# Learned estimates of DFT results

We ran ML-r²SCAN+U on Ni8Cu3Nb5O22 [P-3c1] and found that its hole mass is 9.8 m_e.

We ran ML-DD-RSH-CAM on yttrium-site gallium in YOF (yttrium oxide fluoride) [R-3m] (remark: further charges may be stable) and found that its transition level above valence band (0/-1) is 6.38 eV.

When NiCuGa6Zn6Y4 [C2/m] is calculated with ML-r2SCAN, the plasma frequency is 4.03 eV.

When Re3B on InGaP2(001) is calculated with ML-r²SCAN with HSE06 band edges (remark: this method failed a lab check), the electron barrier is 0.79 eV.

We ran ML-r²SCAN with HSE06 band edges on lanthanum tristannide/O-terminated diamond(001) (remark: this method failed a lab check) and found that its electron barrier is 4.02 eV.

When Au3Cu on Ga2AsSb(001) is calculated with ML-r2SCAN, the interface energy is 0.41 J/m².

When O on Si's site in Cu2BeSiS4 [I-42m] (in the growth that favours it most) is calculated with ML-r²SCAN with HSE06 band edges (remark: further charges may be stable), the formation energy with Fermi level in mid gap is 4.10 eV.

We ran ML-r2SCAN on Cu5Ti4 [C2/m] and found that its plasma frequency is 2.43 eV.

We ran ML-HSE06 on O on N's site in GaAl3N4 [P-43m] (remark: further charges may be stable) and found that its transition level above valence band (+1/0) is 4.51 eV.

When MnTaLa2TeO10 [P-4] is calculated with ML-r2SCAN, the bulk modulus is 133 GPa.

When NiZr10P5 [Pmn2_1] is calculated with ML-r2SCAN, the predicted band gap is 0.00 eV.

When monolayer MoS2 on Cu3Au(111) is calculated with ML-r²SCAN+rVV10 with HSE06 band edges (remark: this method failed a lab check), the electron barrier is 0.50 eV.

When the (0001) surface of K2NaMg4 [R-3m] is calculated with ML-r²SCAN+rVV10, the work function is 2.26 eV.

When Cd7(OH)O6Cl [P21/m] is calculated with ML-HSE06+D3, the predicted band gap is 1.64 eV.

When gallium(III) sulfide (010) with a germanium selenide (100) overlayer is calculated with ML-r²SCAN+rVV10 (remark: this method failed a lab check), the work of separation is 0.38 J/m².

We ran ML-r²SCANh on Ta2Ca3BaPo9 [P-1] and found that its electronic permittivity is 10.0.

We ran ML-r²SCAN+rVV10 on glassy Ta15.5Zr10.5La5.7O68.3 (remark: a learned potential made the glass) and found that its formation energy is -3.40 eV/atom.

When FeEr3Ge9P2 [P-3m1] is calculated with ML-r2SCAN, the resistivity at 300 K is 59 μΩ cm.

We ran ML-r²SCANh on SrZnLa4Ge2N8 [Pm] (remark: without LO-TO splitting) and found that its highest zone-center phonon is 742 cm-1.

We ran ML-r²SCAN with HSE06's shift on glassy Si18.7Mg14.6Ba7.3O59.3 (remark: a learned potential made the glass; this method failed a lab check) and found that its predicted Tauc gap is 5.97 eV.

When Ga2V2Ta [P4/mbm] is calculated with ML-r2SCAN, the plasma frequency is 2.93 eV.

We ran ML-r2SCAN on CoAl4Te3S8 [P4/mmm] and found that its predicted band gap is 0.00 eV.

When the (010) surface of Mg4Sn6Te5Se5 [P1] is calculated with an ML model of the study of adsorption in HSE06 (starting from r²SCAN+rVV10's structures), the adsorption energy of O by HSE06 is 0.85 eV.

We ran an ML model of a dielectric-dependent hybrid + spin-orbit coupling on β-Al0.75Ga1.25O3/β-AlGaO3 on β-Al0.5In0.25Ga1.25O3(−201) (remark: this method failed a lab check) and found that its hole barrier from the first layer into the second is 0.07 eV.